ML estimates for possibly hypothetical materials

Ba3Sc4O9 in R-3m, lanthanum-on-barium substitution (La(Ba)) by ML-hybrid DFT (HSE06) (remark: further charges may be stable) => (-/0) acceptor level above the valence band 4.7 eV
Ca4Ga3Si9SnN19 in P-4 by ML-DFT (r2SCAN) => estimated energy band gap 3.4 eV